Rough figures, taken from calculations and perturbed at random.

The approximate r²SCAN+rVV10 result for the rigid work of separation of the PtTe2/1L-PdS2 junction is 0.01 J/m^2.
Approximate r2SCAN barrier to long-range migration in three dimensions for In_i migration in fluorite-type CaF2 (3+ charge state) (remark: r2SCAN's barrier changed by -0.52 eV from the smaller supercell to the larger, so it may not be converged in the cell's size; In r2SCAN a form with the displaced host atom further from the guest, or the host further rearranged, lies up to 0.4 eV below the lowest compact form; The lowest form's or the saddle's largest moves, in the smaller cell and then in HSE06, add up to over 0.8 Å, so HSE06's value is less sure): about 1.8 eV.
If approximate r²SCAN+rVV10 with HSE06 band edges is used for BaSnF6(10-10) on a Si(100) substrate, the resulting ΔE_v (BaSnF6 relative to Si) is about -6.44 eV.
The approximate r2SCAN segregation energy from bulk Si for interstitial Cl at the Si0.5Ge0.5/Si(001) interface (1.69×10¹⁴ per cm²) (remark: the alloy is an ordered stand-in) is -0.14 eV.
The approximate HSE06 number for the transition level ε(+/2+) measured from the VBM of Hf on Al's site next to Hf on Al's site in θ-Al2O3 (C2/m) is about 4.60 eV.
If you need the ΔE_v (SrAs relative to Y2S3) for SrAs(10-10) on an Y2S3(10-1) substrate, approximate r²SCAN+rVV10 with HSE06 band edges gives about 1.47 eV.
In the approximate HSE06 description of the Si_C-Mg_Si associate in 4H-SiC (#186), the metastable transition level ε(+/2+) measured from the VBM is 1.4 eV.
Approximate HSE06 + spin-orbit coupling segregation energy E_seg from the bulk for Ga-doped a-Ti0.50(Si,Ge)0.50/Si0.5Ge0.5 contact sample 3 (dopant on Si site 2, plane 2, coordination: 2 Ge + 2 Si): -0.87 eV.
The approximate r2SCAN functional places the lowest calculated energy vs. the NN pair (charge -3, separation 4.47 Å) for the Y_Zr-C_O associate in monoclinic ZrO2 (#14) at -0.5 eV.
Based on approximate HSE06, the E_m in the (0 0 1) plane for Zn_i migration in bulk 2H-MoS2 (neutral charge state) is estimated at 0.30 eV.
[approximate r²SCAN (Ansatz, on a learned potential's structure, grain ang: 15, mesh ang: 45, relaxed ang: 10)] The ΔE_seg per defect for a Σ5(210) GB in Mo with O substituted at the compressed site is about -2.86 eV.
In approximate PBE0, the binding energy E_b for Ga_Al^{2-} + Ge_Al^{-} → (Ga_Al-Ge_Al)^{3-} (isolated defects minus complex) associated with Ga on Al's site next to Ge on Al's site in alpha-Al2O3 (R-3c) (remark: some electrons of Ga_Al–Ge_Al(-3) may be the host's own; some electrons of Ga_Al(-2) may be the host's own) is about -0.53 eV.
Evaluating the E_rel (Ga site, GaAs atomic layer 2, main interface site = 0) for Mg incorporated on Al or Ga sites at the Al0.5Ga0.5As/GaAs(001) heterojunction interface (1.56×10¹⁴ per cm²) with approximate HSE06 gives 0.04 eV.
Q: What is the approximate r2SCAN E_rel (substitutional, Ge atomic layer 2, main interface site = 0) for Al in place of Ge or Si at the interface of Si0.5Ge0.5 on Ge(001) (1.55×10¹⁴ per cm²) (remark: the alloy is an ordered stand-in)? A: 0.03 eV.
Turning to N on O's site in InGaZnO4 (P2/m, an ordered alloy), the approximate HSE06 metastable transition level ε(+/2+) measured down from the CBM amounts to about 1.92 eV.
This section concerns P21/c La2Si2O7(001) on P42/mnm MgF2(101), whose ΔE_v (La2Si2O7 relative to MgF2) in approximate r²SCAN+rVV10 with HSE06 band edges is 3.18 eV.
